Estimates, from a fitted model

# ML-estimated energy gap [eV]; ML-estimated highest zone-center phonon frequency [cm-1]; ML-estimated bulk modulus [GPa]
Ga1.6Cu0.1S2.9 (gallium copper sulfide) is 2.6, 420, 40.9
In2Se2S is 1.9, 330, 30.3
Tb2Na3B3O9 is 5.0, 1300, 83
P-3m1 Cs3Bi0.41Sb1.59Br9 is 2.4, 210, 13.1
BaFe1.93Ni0.07As2 is 0.28, 270, 69
TaPbSe3 is 0.25, 230, 47.0
SrYClO2 is 5.6, 570, 81
CuCsB3S6 is 2.6, 970, 22.8
AgCd2AlS4 is 2.6, 440, 63
Lu0.4Ho0.6VO4 (lutetium holmium vanadium oxide) is 3.7, 900, 139
LaLu0.94Sm0.06O3 (lanthanum lutetium samarium oxide) is 5.5, 630, 153
ZnNa2Se2O8 is 4.5, 940, 41.3
Mo0.99W0.01S2 (molybdenum tungsten sulfide) is 1.9, 460, 54
CaTe0.95Se0.05 is 3.7, 180, 41.4
InSb2Se3.6S0.4Br is 1.5, 270, 27.5
Be2SnO4 (beryllium tin oxide) is 4.9, 950, 194
RbNaSe is 2.7, 180, 21.5
EuLiTeS4 is 1.4, 420, 31.9
YHfAgSe4 (yttrium hafnium silver selenide) is 1.3, 230, 62
Ag2NiSnS4 (silver nickel tin sulfide) is 1.2, 360, 52
Al2SiPbSe6 is 2.3, 540, 32.8
MgSc2O4 is 5.9, 660, 166
ordered Cs0.5K0.5CeS2 (Cmcm) is 2.5, 280, 37.9
Ge2PdS4 is 1.7, 410, 29.5